Estimates, from a fitted model

# ML-estimated Debye temperature [K]; ML-estimated atomic volume [Å³]; ML-estimated thermal conductivity [W/(m K)]; ML-estimated bulk modulus K [gigapascals]; ML-estimated formation enthalpy [eV/atom]
TaInCo: 298 16.4 7.2 171 -0.14
LuNi₂Si₂: 381 14.5 34.4 151 -0.79
K2PSi: 251 29 1.79 21.1 -0.40
CoH₂N₅Sn: 404 10.9 5.4 62 0.14
LaPt3Ga2: 292 18.3 27.9 149 -0.91
CoNi₂Ti: 465 11.8 31.0 189 -0.34
Mg₃SeTe₃Zn: 214 30 2.96 44.7 -1.03
MgAl2Ir3: 394 13.8 119 221 -0.81
AlHgInO₄: 360 12.3 5.00 162 -2.02
B3Os7: 398 11.6 17.4 403 -0.09
Fe2Li6TeO16N4: 411 10.6 1.83 55 -1.26
Ti2PdP5: 485 15.2 7.3 142 -0.78
MnPd₀.₀₅Rh₀.₉₅Tl₃ (space group Cmmm): 155 21 8.6 66 -0.03
Zn₀.₁₅₂₅Ba₀.₄₅₇₅Co₀.₄₅Fe₁.₉₄O₄: 434 12.5 3.43 128 -1.91
Al₅Ir₂: 421 15.0 14.8 163 -0.77
GeS₄Sr₂: 255 25 1.34 39.0 -1.64